Estimated by a model fitted to DFT

estimated HSE06 run on zircon-type HfSiO4, Al on Hf's site next to Al on Si's site finished: fixed-charge binding energy for Al_Hf(-1) + Al_Si(-1) → Al_Hf–Al_Si(-2) = -0.13 eV
surrogate HSE06 run on polar orthorhombic HfO2, substitutional Na on the Hf site directly beside P on the Hf sublattice (remark: shallow levels aren't counted) finished: ε(+1/0) − E_V = 0.85 eV
estimated HSE06 run on HfZrO4 (Pc), vacancy left by a missing O atom immediately neighbouring an interstitial Mn atom, an ordered alloy (remark: shallow levels aren't counted) finished: E_C − ε(-2/-3) = 0.34 eV
ML-HSE06 run on beta-Ga2O3 (C2/m), 1NN complex of B substituting for Ga with a single Ge atom replacing Ga finished: pair binding energy (B_Ga(0) + Ge_Ga(+1) → B_Ga–Ge_Ga(+1)) = 0.08 eV
ML-predicted HSE06 run on zircon (ZrSiO4), complex of a single Na interstitial and Ga substituting for Si at nearest-neighbour separation (remark: shallow levels aren't counted) finished: depth of the 0/-2 level below the CBM = 0.31 eV
ML-estimated HSE06 run on monoclinic ZrO2 (P21/c), Hf-on-Zr substitution immediately neighbouring the Ag_Zr substitutional defect (remark: shallow levels aren't counted) finished: +1/0 level below the conduction band minimum = 4.74 eV
ML-predicted HSE06 run on wurtzite AlN (P63mc), complex of Be replacing an Al atom and a Nb_Al substitution finished: binding energy associated with Be_Al(-1) + Nb_Al(+1) → Be_Al–Nb_Al(0) = 0.75 eV
surrogate hybrid DFT (HSE06) run on diamond cubic Si (Fd-3m), substitutional Sr paired with interstitial vanadium finished: binding energy E_b (Sr_Si[2-] + vanadium_i[+] -> (Sr_Si-vanadium_i)[-], positive if bound) = 1.54 eV
ML-r2SCAN run on zinc-blende GaP, interstitial Ni atoms [+2] finished: migration energy = 0.87 eV
ML-predicted HSE06 run on wurtzite GaN (P63mc), nearest-neighbour pair of Mo at a site normally held by Ga and a single C atom replacing Ga (remark: shallow levels aren't counted) finished: transition level above valence band (+3/+2) = 1.22 eV
ML-predicted HSE06 run on bixbyite In2O3, Mo occupying one In site and I substituting for O side by side finished: energy lowering upon pairing, I_O(+1) + Mo_In(+2) → I_O–Mo_In(+3) = -0.78 eV
estimated r2SCAN run on zinc-blende GaSb, Ti atom at an interstitial site carrying total charge +1 finished: migration barrier = 1.37 eV
ML-predicted HSE06 run on α-quartz SiO2, interstitial Cr next to interstitial Cu finished: binding energy of the complex formed via Cr_i(0) + Cu_i(+1) → Cr_i–Cu_i(+1) = 0.83 eV
surrogate HSE06 run on bixbyite Y2O3, Si on O moving with a neighbouring V_O [0] finished: rate-limiting migration barrier = 2.53 eV
ML-HSE06 run on 2H-WS2 (P63/mmc), Mo at a W site next to a Ta_W substitution finished: energy gain upon Mo_W(0) + Ta_W(-1) → Mo_W–Ta_W(-1) = -0.16 eV
ML-predicted r2SCAN run on Cu2O (Pn-3m), Ta_i in the +2 charge state, cuprite finished: hopping barrier for long-range diffusion = 0.68 eV
estimated HSE06 run on α-Al2O3, nearest-neighbor pair of P on the Al site and Na replacing an Al atom finished: defect-pair binding energy for Na_Al(-2) + P_Al(0) → Na_Al–P_Al(-2) = 0.45 eV
ML-predicted HSE06 run on 2H-MoS2, complex of molybdenum-site rhenium and a vanadium interstitial defect finished: pairing energy for Re_Mo^• + vanadium_i^•• -> (Re_Mo–vanadium_i)^••• (energy released on pairing) = -0.83 eV
surrogate HSE06 run on germanium, nearest-neighbor pair of a Ni_i interstitial and S substituting for Ge finished: binding energy (positive if they attract) (Fermi level at the valence band's top) = 0.1 eV
surrogate r2SCAN run on TiO2, W_int [+3], rutile finished: diffusion barrier = 1.92 eV
ML-estimated HSE06 run on rutile SnO2 (P42/mnm), Al-on-Sn substitution directly beside one Sr atom in place of a host Sn atom (remark: shallow levels aren't counted) finished: E(-1/-2) − E_VBM = 1.55 eV
ML-HSE06 run on cubic diamond (C), Ga at a site normally held by C in the first coordination shell of the V_C defect finished: stabilization energy of the pair in Ga_C(-1) + v_C(0) → Ga_C–v_C(-1) = 7.09 eV
ML-estimated HSE06 run on BAs, C atom at an interstitial site carrying total charge -1, zinc-blende finished: migration energy = 1.23 eV
ML-r2SCAN run on SiC (P63mc), iron hopping via vacancies, 4H, on Si's site, paired with a vacancy of Si, charge 0 finished: migration barrier = 4.95 eV
ML-predicted HSE06 run on cubic CeO2, Ga on Ce's site next to N on O's site (remark: shallow levels aren't counted) finished: transition level above valence band (+2/-2) = 2.06 eV
surrogate HSE06 run on rhombohedral LaAlO3, In_La-Ni_i pair finished: binding energy (positive if they attract) (In_La(0) + Ni_i(+3) → In_La–Ni_i(+3)) = 0.67 eV
ML-estimated HSE06 run on CuAu-I ordered InGaAs2 (P-4m2), Lu at an In site beside In substituting for As, an ordered alloy (remark: shallow levels aren't counted) finished: thermodynamic charge transition level (0/-1) from the valence band = 0.48 eV
ML-estimated HSE06 run on bulk hexagonal BN, first-neighbour pair formed by an interstitial Cu atom and substitutional Mg on the B site finished: association energy for Mg_B(0) + Cu_i(+1) → Mg_B–Cu_i(+1) = 2.33 eV
ML-HSE06 run on orthorhombic Si2N2O, Mn on Si's site next to Na on Si's site (remark: shallow levels aren't counted) finished: distance of the -3/-4 level below the conduction band = 1.93 eV
ML-estimated HSE06 run on wurtzite ZnO, Li on Zn's site next to P on Zn's site finished: binding energy (positive if they attract) (Fermi level at mid-gap) = 1.56 eV
ML-predicted HSE06 run on crystalline InGaZnO4, with Ga and Zn ordered in rows, O at an interstitial site as a nearest neighbour of Si substituting for O finished: complex binding energy for total charge +4 = 2.49 eV
ML-estimated HSE06 run on argutite (GeO2), Li on Ge's site next to interstitial Ni finished: defect-pair binding energy for Li_Ge(-2) + Ni_i(+2) → Li_Ge–Ni_i(0) = 3.24 eV